formula  space group  system  functional  ionization energy [eV]
orthorhombic Li7Ag2As2O21(1 0 0) surface  Iba2  -  ML-DFT-r2SCAN  6.56
Na3Cu3P2  R-3m  (0001) surface  ML-DFT-r2SCAN  2.69
triclinic Y12Si5S28(0 1 -1) surface  P1  -  ML-DFT-r2SCAN  5.83
LiNaTe  P1  (001) surface  ML-r2SCAN+rVV10  4.38
tetragonal NaLaPt2O4(1 0 0) surface  P42/mmc  -  ML-DFT-r2SCAN  2.72
monoclinic PdTi7O16(1 1 1) surface  C2/c  -  ML-DFT-r2SCAN  7.31
orthorhombic Sc2O3 (scandium sesquioxide)  Pbcn  (2 1 0) facet  ML-DFT-r2SCAN  6.41
orthorhombic Cs3PS4(1 1 0) surface  Pnma  -  ML-DFT-r2SCAN  4.09
Ag2SiSe3  Cc  (010) surface  ML-r2SCAN+rVV10  5.74
cubic CdS (cadmium monosulfide)  F-43m  (0 0 1) facet  ML-DFT-r2SCAN  5.87
monoclinic Cs4BiSb3(0 0 1) surface  P21  -  ML-r2SCAN+rVV10  2.12
CdMgSe2  I-42d  (102) surface  ML-r2SCAN+rVV10  6.26
triclinic SrCuZnF6(1 2 0) surface  P1  -  ML-DFT-r2SCAN  6.71
cubic Cs2Zn2(SO4)3(1 0 0) surface  P213  -  ML-DFT-r2SCAN  6.64
rhombohedral Na2BeSe2(10-14) surface  R-3m  -  ML-r2SCAN+rVV10  4.81
tetragonal ordered Sn0.5Ge0.5S2(1 1 0) surface  I-4  -  ML-r2SCAN+rVV10  6.24
monoclinic PdSiSe3(2 0 -1) surface  C2/m  -  ML-DFT-r2SCAN  5.87
rhombohedral Rb3Cu3P2(0001) surface  R-3m  -  ML-r2SCAN+rVV10  1.84
high-temperature La2WO6(0 1 0) surface  -  -  ML-DFT-r2SCAN  6.35
Cd4TeSe2S  I-42m  (103) surface  ML-DFT-r2SCAN  5.82
trigonal Cs2BaPb2UO9(10-10) surface  P-3c1  -  ML-DFT-r2SCAN  5.41
orthorhombic Al(SeH)Se(0 1 0) surface  Pca21  -  ML-DFT-r2SCAN  6.23
trigonal Rb2Pb2BiSb(10-10) surface  P3m1  -  ML-r2SCAN+rVV10  2.99
hexagonal BAs (boron monoarsenide)  P63mc  (10-10) facet  ML-r2SCAN+rVV10  4.91
CaAgCuF6  P-31c  (11-22) surface  ML-DFT-r2SCAN  6.83
monoclinic UO3 (uranic oxide)  P21/c  (0 0 1) facet  ML-r2SCAN+U  7.85
hexagonal LaBiBr6(12-31) surface  P-6  -  ML-r2SCAN+rVV10  7.23
CsSr2Cl5  P-1  (001) surface  ML-r2SCAN+rVV10  6.55
orthorhombic Cd2GeO4 (cadmium orthogermanate)  Fddd  (1 1 1) facet  ML-DFT-r2SCAN  5.71
Ba3Sb2  R-3c  (01-12) surface  ML-DFT-r2SCAN  3.16
PbZn(NO3)2  R-3  (10-14) surface  ML-r2SCAN+rVV10  6.45
N6H18Gd10O2  P-1  (01-1) surface  ML-r2SCAN+rVV10  3.60